Estimated by a model fitted to DFT

Q: What does estimated r²SCAN give for vacancy-mediated C diffusion on the N sublattice in β-Si₃N₄ (net charge 0)?
A: The migration barrier is 5.12 eV.

Q: What does estimated HSE06 give for Cu on Hf's site next to Ta on Hf's site in HfZrO4 (space group Pc) (an ordered alloy)?
A: The E_bind (> 0 is attractive) for Cu_Hf (q = +1) + Ta_Hf (q = +1) ⇌ (Cu_Hf-Ta_Hf) (q = +2) is 0.13 eV.

Task: estimate the surrogate HSE06 result for the Al_Si–Fᵢ complex in 4H-SiC (space group P6₃mc) (remark: shallow levels aren't counted).
Answer: trap level E_t − E_v (2−/0) 1.59 eV

Q: What does ML-predicted HSE06 give for Hf on In's site next to Zn on In's site in zinc-blende InP (space group F-43m)?
A: The E_bind (> 0 is attractive) for Fermi energy at the valence band edge is 0.3 eV.

Q: What does ML-predicted HSE06 give for the S_O–Y_Si complex in α-quartz SiO₂?
A: The E_bind (> 0 is attractive) for S_O (q = +1) + Y_Si (q = 0) ⇌ (S_O-Y_Si) (q = +1) is 3 eV.

Task: estimate the ML-HSE06 result for the Te_Ge–Liᵢ complex in Ge (remark: shallow levels aren't counted).
Answer: trap level E_t − E_v (+/3+) 0.44 eV

Q: What does ML-estimated HSE06 give for As on Ga's site next to interstitial Mn in wurtzite GaN (space group P63mc)?
A: The E_bind (> 0 is attractive) for neutral defects is 1.02 eV.

Task: estimate the ML-estimated HSE06 result for the Pd_Si–Fᵢ complex in Si (remark: shallow levels aren't counted).
Answer: trap level E_t − E_v (−/0) 0.87 eV

Task: estimate the ML-estimated r²SCAN result for interstitial vanadium diffusion in zinc-blende ZnS (singly positive).
Answer: migration barrier 1.01 eV

Q: What does estimated HSE06 give for the Cd_In–Si_Zn complex in InGaZnO₄ (space group P2/m) (ordered arrangement of the alloy atoms)?
A: The E_bind (> 0 is attractive) for Fermi energy at mid-gap is 0.73 eV.

Q: What does ML-HSE06 give for C on N's site next to Mg on Si's site in Si2N2O (space group Cmc21)?
A: The E_bind (> 0 is attractive) for C_N (q = 0) + Mg_Si (q = -2) ⇌ (C_N-Mg_Si) (q = -2) is -0.32 eV.

Q: What does surrogate HSE06 give for the Ge_Al–Clᵢ complex in AlN?
A: The E_bind (> 0 is attractive) for Ge_Al (q = +1) + Clᵢ (q = 0) ⇌ (Ge_Al-Clᵢ) (q = +1) is 0.12 eV.